PtS2 monolayer supported on Fe(110) by ML-r²SCAN+rVV10 -> unrelaxed W_sep 2.03 J/m2